Machine-learning estimates, not calculations

Calculations on AlAs(100) (F-43m)/Ga₂AsP(001) (P-4m2) [zincblende (100)] with ML-r2SCAN+rVV10 yield an interfacial work of separation of 3.02 J/m^2.

With ML-r2SCAN+rVV10, we obtain for Ta₆S(001) (C2/c)/ZrB₂(11-20) (P6/mmm) an interfacial work of separation of 5.51 J/m^2.